Estimates from a network trained on simulations.

ML-r2SCAN run on TaNi9In2 [P4/mmm] finished: elastic modulus c11 = 272 GPa
ML-r2SCAN run on NaHg2 intermetallic [P6/mmm] finished: elastic modulus c11 = 54 GPa
ML-r2SCAN+rVV10 run on HfGeTe4 [Cmc2_1] finished: elastic modulus c11 = 72 GPa
ML-r2SCAN run on Ca2La2Zn2InBi [P-1] finished: elastic modulus c11 = 75 GPa
ML-r2SCAN run on Ti2NbGe2 [P4/mbm] finished: elastic modulus c11 = 282 GPa
ML-r2SCAN run on neodymium aluminum silicide Nd3Al2Si2 [Immm] finished: elastic modulus c11 = 154 GPa
ML-r2SCAN+rVV10 run on C5H7Cl3SnS2 [P-1] finished: elastic modulus c11 = 24 GPa
ML-r2SCAN run on Pt3GaB [R32] finished: elastic modulus c11 = 264 GPa
ML-r2SCAN run on CaNi2Zn3 intermetallic [P6/mmm] finished: elastic modulus c11 = 143 GPa
ML-r2SCAN run on GaY3Mg [C2/m] finished: elastic modulus c11 = 90 GPa
ML-r2SCAN run on Ca2Cu2Sn intermetallic [Immm] finished: elastic modulus c11 = 109 GPa
ML-r2SCAN run on Pd12Au3Ga [P4/mmm] finished: elastic modulus c11 = 212 GPa
ML-r2SCAN run on La6ZnIn2 [P-62m] finished: elastic modulus c11 = 60 GPa
ML-r2SCAN run on TiCoPtAl intermetallic [I-4m2] finished: elastic modulus c11 = 271 GPa
ML-r2SCAN run on Y8Mg3Si6Pd [P1] finished: elastic modulus c11 = 139 GPa
ML-r2SCAN run on holmium copper antimonide Ho3Cu3Sb4 [I-43d] finished: elastic modulus c11 = 163 GPa
ML-r2SCAN run on Au5GaSb [P4/mmm] finished: elastic modulus c11 = 131 GPa
ML-r2SCAN+U run on cobalt titanium oxide Co2Ti3O8 [C2/m] finished: elastic modulus c11 = 240 GPa
ML-r2SCAN+rVV10 run on La3Ga5O12 [Ia-3d] finished: elastic modulus c11 = 250 GPa
ML-r2SCAN run on Sr6PdPtAu2 intermetallic [R3] finished: elastic modulus c11 = 47 GPa
ML-r2SCAN run on zirconium sulfide Zr2S [P6_3/mmc] finished: elastic modulus c11 = 201 GPa
ML-r2SCAN run on hafnium nickel gold carbide Hf2NiAuC [P4_2mc] finished: elastic modulus c11 = 310 GPa
ML-r2SCAN run on Y2SnGa7 [P4mm] finished: elastic modulus c11 = 86 GPa
ML-r2SCAN+rVV10 run on C14H9AcN2O10 [P-1] finished: elastic modulus c11 = 49 GPa
ML-r2SCAN run on La2FeCuIr intermetallic [P4/mmm] finished: elastic modulus c11 = 129 GPa
ML-r2SCAN run on RbAg(NO3)2 [P2_1/c] finished: elastic modulus c11 = 34 GPa
ML-r2SCAN run on MgGe8 [C2221] finished: elastic modulus c11 = 124 GPa
ML-r2SCAN run on La6CoAl2 intermetallic [C2/m] finished: elastic modulus c11 = 56 GPa
ML-r2SCAN run on In5Sn2GeTe3O4 [Pmn2_1] finished: elastic modulus c11 = 72 GPa
ML-r2SCAN run on actinium ruthenium germanide AcRu6Ge6 [Amm2] finished: elastic modulus c11 = 281 GPa
ML-r2SCAN run on TiFeNiMn intermetallic [Pmmm] finished: elastic modulus c11 = 220 GPa
ML-r2SCAN run on Pd4NiIn intermetallic [Immm] finished: elastic modulus c11 = 224 GPa